Machine-learning estimates, not calculations

{"formula": "Sn(100) on TaB(101) (CrB type)", "xc": "estimated r2SCAN+rVV10", "remark": "this method has passed no lab check, and failed one on pairs that react", "interfacial work of separation [J/m²]": 2.19}